AgInS2 (space group R-3m), In on Ag's site
functional: ML-r²SCAN with HSE06 band edges
remark: further charges may be stable
(+/0) donor level above the valence band: 0.92 eV

GaAs0.6875Sb0.3125/In0.75Ga0.25As0.1875P0.8125 on InP(001)
functional: ML-HSE06 + SOC
remark: this method failed a lab check
valence band offset of GaAs$_{0.6875}$Sb$_{0.3125}$ with respect to In$_{0.75}$Ga$_{0.25}$As$_{0.1875}$P$_{0.8125}$: 0.61 eV

hexagonal Ge$_4$Lu$_4$O$_5$Se$_5$ (space group P6$_3$22, No. 182)
functional: ML-r2SCAN
optical dielectric constant: 8.6

Fm-3m GeTe(111) on P42/nmc ZrO2(001)
functional: ML-r²SCAN+rVV10 with HSE06 band edges
valence band offset of GeTe with respect to ZrO$_2$: 4.64 eV

rhombohedral AcGeNi$_2$ (space group R$\bar{3}$m, No. 166)
functional: ML-r2SCAN
bulk modulus B: 96 GPa

triclinic Ca$_2$Cr(TiO$_4$)$_2$·2H$_2$O (space group P$\bar{1}$, No. 2)
functional: ML-r²SCAN+U
electron effective mass m*: 4.0 m0

triclinic In$_3$O$_6$Sc (space group P$\bar{1}$, No. 2), Cr atom occupying a Sc lattice site
functional: ML-HSE06
remark: further charges may be stable
(+/0) donor level above the valence band: 1.50 eV

Sc8BiSeS3O (space group Cmcm)
functional: ML-vdW-DF-cx
predicted bandgap: 0.00 eV